These calculated values have been blurred a little, so none is exact.

With the approximate r2SCAN+rVV10 functional, the work of separation for Fm-3m Au(111) on P4/mmm NbRu(101) works out to 3.27 J/m².
For a system consisting of a calcium dopant on a hafnium site paired with a nitrogen dopant on an oxygen site in monoclinic hafnium(IV) oxide (remark: the host may rearrange around Ca_Hf–N_O(+4); Ca_Hf–N_O(+4) may not be converged; the host may rearrange around Ca_Hf(0)), the approximate DFT-HSE06 binding energy (positive if they attract) (Ca_Hf(0) + N_O(+4) → Ca_Hf–N_O(+4)) is about 1.75 eV.
Applied to the InAs/InAlAs (In fraction 0.5625) heterojunction on GaAs0.375Sb0.625(001), approximate HSE06 with spin–orbit coupling gives the electron barrier from the first layer into the second as about 0.62 eV.
Approximate DFT-r2SCAN predicts the migration barrier (within the (0 0 1) plane) for Zn migration by the interstitial mechanism in AlN (P63mc, wurtzite, charge 0) to be about 1.1 eV.
The approximate r2SCAN (VASP, relaxed, spin orbit: False) shift of the electron barrier for a substitutional antimony impurity at the Si0.5Ge0.5/amorphous Ti0.50(Si,Ge)0.50 junction (sample 13, atomic plane 2, germanium site 3, adjacent to 1 titanium, 3 germanium and 1 silicon atoms) is -0.1 eV.
If you need the electron barrier from the lower sheet into the upper for a bilayer with Mo0.25W0.75S2 on top of HfSe2, approximate r2SCAN+rVV10 with HSE06 band edges gives about 1.19 eV.
Estimated valence offset (film less substrate) for P-4m2 CdZnTe2(100) [zincblende (110)] on R-3m Sb2Te3(0001) (approximate r2SCAN+rVV10 with HSE06 band edges): about -0.6 eV.
At the approximate DFT-HSE06 level, the binding energy (positive if they attract) (between neutral defects) for a chlorine dopant on a sulfur site paired with hydrogen at an interstitial site in tungstenite (tungsten(IV) sulfide) (P6_3/mmc, hexagonal) is 0.73 eV.
[approximate DFT-r2SCAN] The energy relative to the main interface site (in place of Ge, in the interior of Ge) for the GaAs/Ge(110) interface containing Cl interstitials (1.46×10¹⁴ per cm²) is about 0.49 eV.
The segregation energy (from the interior of AlAs) obtained with approximate DFT-r2SCAN for substitutional Be on the Al or Ga site at the AlAs/GaAs(001) heterointerface (1.56×10¹⁴ per cm²) is -0.25 eV.
Approximate r2SCAN+rVV10 with HSE06 band edges predicts the hole barrier from the lower sheet into the upper for BN on GaSe (remark: this method failed a lab check: barrier for holes) to be about 0.2 eV.
Approximate r2SCAN (VASP, unrelaxed) shift of the electron barrier for As for Si in the film (site 1, with 6 Ti and 2 Si as neighbours) at a contact of amorphous Ti0.50Si0.50 on Si, sample 11: about 0.01 eV.
For reference, the approximate r2SCAN (VASP, relaxed, force limit: 0.01) shift of the electron barrier for substitutional Ga on Ge site 7 (7 Ti and 1 Ge neighbors) in the film of the amorphous Ti0.50Ge0.50/Ge contact (sample 1) is about -0.03 eV.
